Estimates, from a fitted model

# ML-estimated forbidden gap [electron volts]; ML-estimated shear modulus [GPa]; ML-estimated formation enthalpy [eV atom⁻¹]; ML-estimated volume per atom [Å³]; ML-estimated modulus of compression [GPa]
BAs0.7P0.3, 1.90 140 -0.31 12.97 156
Si0.99V0.01O2, 5.30 42.8 -3.1 13.07 39.6
Li0.99Ni0.01ZnP, 2.02 57 -0.67 15.97 65
AgS3ScSr (Cmcm, No. 63), 2.30 33.6 -1.8 21.2 63
GeS0.3Se0.7, 1.30 20.8 -0.30 22.1 37.7
B3KP2S16Y4, 2.98 22.2 -1.3 21.1 43.1
I6O7PdSn3, 1.46 15.6 -1.0 24.7 30.3
Na0.5Cs0.5PbI3, 2.00 6.5 -1.0 42.4 12.4